ML-r²SCAN predicts that a lanthanum oxide fluoride(100) slab (Pbcm, no. 57) has an E_vac − E_VBM of 5.90 eV.